These calculated values have been blurred a little, so none is exact

According to approximate HSE06, Al on Mg's site next to Ti on Mg's site in MgO in Fm-3m has an E_bind (positive means attraction) for neutral pair from neutral constituents of 0.53 eV.
At the approximate HSE06 level, Bi on Si's site next to C on Si's site in diamond cubic Si in Fd-3m shows an E_bind (positive means attraction) for Bi_Si[0] + C_Si[0] ⇌ (Bi_Si–C_Si)[0] of 0.54 eV.
At the approximate HSE06 level, Zn_In–Zn_In in bixbyite indium oxide (remark: the host may rearrange around Zn_In–Zn_In(+2); the host may rearrange around Zn_In(+1)) shows an E_bind (positive means attraction) for Fermi level at the host's own trapped hole's level of 0.85 eV.
At the approximate HSE06 level, P_Ge–P_Ge in Ge (germanium) shows an E_bind (positive means attraction) for Fermi energy at the valence band edge of -0.12 eV.
According to approximate HSE06, F_O–N_O in InGaZnO4 (IGZO) in P2/m (alloy in an ordered configuration) has an E_bind (positive means attraction) for F_O[+] + N_O[-] ⇌ (F_O–N_O)[0] of 1.25 eV.
According to approximate HSE06, N on O's site next to interstitial H in HfO2 in Pca21 has an E_bind (positive means attraction) for Fermi energy at mid-gap of 1.26 eV.
According to approximate HSE06, Mg_In–Se_P in InP (indium phosphide) has an E_bind (positive means attraction) for Fermi energy at the valence band edge of 0.47 eV.
According to approximate HSE06, Zr_Sc–H_i in C-type scandium oxide has an E_bind (positive means attraction) for Fermi energy at the conduction band edge of -0.11 eV.
At the approximate HSE06 level, N_O–V_O in rutile tin dioxide shows an E_bind (positive means attraction) for neutral pair from neutral constituents of 0.97 eV.
According to approximate HSE06, O on N's site next to a vacancy of N in wurtzite AlN in P63mc (remark: O_N–v_N(+4) may not be converged) has an E_bind (positive means attraction) for O_N[+] + V_N[3+] ⇌ (O_N–V_N)[4+] of -1.62 eV.
At the approximate HSE06 level, B_C–Cl_C in 4H-silicon carbide in P63mc shows an E_bind (positive means attraction) for B_C[-] + Cl_C[0] ⇌ (B_C–Cl_C)[-] of 0.39 eV.
According to approximate HSE06, V_Al–V_O in sapphire (alumina) (remark: the host may rearrange around v_Al–v_O(-3); v_Al can rearrange into a lower defect) has an E_bind (positive means attraction) for V_Al[3-] + V_O[0] ⇌ (V_Al–V_O)[3-] of 0.3 eV.
At the approximate HSE06 level, Al_Si–Na_i in α-quartz silica shows an E_bind (positive means attraction) for Al_Si[-] + Na_i[+] ⇌ (Al_Si–Na_i)[0] of 0.75 eV.
According to approximate HSE06, Cl on O's site next to N on O's site in monoclinic ZrO2 in P21/c has an E_bind (positive means attraction) for Cl_O[+] + N_O[2+] ⇌ (Cl_O–N_O)[3+] of 0.07 eV.
According to approximate HSE06, Ag on Zn's site next to Cl on O's site in wurtzite ZnO in P63mc has an E_bind (positive means attraction) for neutral pair from neutral constituents of 2.22 eV.
At the approximate HSE06 level, F_O–V_Zr in HfZrO4 (HZO) in Pc (alloy in an ordered configuration) (remark: F_O–v_Zr can rearrange into a lower defect; v_Zr can rearrange into a lower defect) shows an E_bind (positive means attraction) for F_O[+] + V_Zr[4-] ⇌ (F_O–V_Zr)[3-] of 1.47 eV.
According to approximate HSE06, In_Ga–V_Ga in GaAs (gallium arsenide) (remark: In_Ga–v_Ga can rearrange into a lower defect; v_Ga can rearrange into a lower defect) has an E_bind (positive means attraction) for In_Ga[0] + V_Ga[2-] ⇌ (In_Ga–V_Ga)[2-] of 0.14 eV.
At the approximate HSE06 level, C on N's site next to F on N's site in wurtzite GaN in P63mc shows an E_bind (positive means attraction) for Fermi energy at mid-gap of 1.2 eV.
At the approximate HSE06 level, Mg_Ga–O_P in GaP (gallium phosphide) shows an E_bind (positive means attraction) for Fermi energy at the conduction band edge of 0.94 eV.
At the approximate HSE06 level, Al_C–Al_C in cubic diamond (carbon) shows an E_bind (positive means attraction) for Al_C[0] + Al_C[0] ⇌ (Al_C–Al_C)[0] of 2.71 eV.
According to approximate HSE06, Sb on Si's site next to Sn on Ge's site in zinc-blende SiGe in F-43m (an ordered alloy) (remark: Sn_Ge(0) can rearrange into a lower defect) has an E_bind (positive means attraction) for Fermi energy at mid-gap of 0.26 eV.
At the approximate HSE06 level, Ti_Si–V_N in beta-silicon nitride shows an E_bind (positive means attraction) for Fermi energy at the conduction band edge of 0.45 eV.
According to approximate HSE06, V_N–H_i in BN (boron nitride) in F-43m (remark: v_N–H_i(-1) can rearrange into a lower defect; v_N–H_i can rearrange into a lower defect; v_N can rearrange into a lower defect) has an E_bind (positive means attraction) for V_N[0] + H_i[-] ⇌ (V_N–H_i)[-] of 4.33 eV.
At the approximate HSE06 level, N_O–Ti_Hf in HfSiO4 (hafnium silicate) in I41/amd shows an E_bind (positive means attraction) for N_O[-] + Ti_Hf[0] ⇌ (N_O–Ti_Hf)[-] of 1.03 eV.
At the approximate HSE06 level, F_O–O_i in β-gallium oxide (remark: F_O–O_i(0) has rearranged away from the named sites) shows an E_bind (positive means attraction) for neutral pair from neutral constituents of 2.05 eV.
At the approximate HSE06 level, V_S–V_W in tungstenite (tungsten disulfide) in P63/mmc shows an E_bind (positive means attraction) for Fermi energy at the valence band edge of 2.22 eV.
At the approximate HSE06 level, Nb_Mo–O_S in 2H-molybdenum disulfide shows an E_bind (positive means attraction) for neutral pair from neutral constituents of 0.28 eV.
At the approximate HSE06 level, Be_Ga–Be_Ga in CuAu-I ordered InGaAs2 in P-4m2 (alloy in an ordered configuration) (remark: Be_Ga–Be_Ga(-2) can rearrange into a lower defect) shows an E_bind (positive means attraction) for Fermi energy at the conduction band edge of -0.12 eV.
At the approximate HSE06 level, Ga_Ti–Mg_Ti in rutile titanium dioxide in P42/mnm (remark: sensitive to the host's soft mode; Ga_Ti–Mg_Ti(0) may not be converged) shows an E_bind (positive means attraction) for Ga_Ti[0] + Mg_Ti[0] ⇌ (Ga_Ti–Mg_Ti)[0] of 0.25 eV.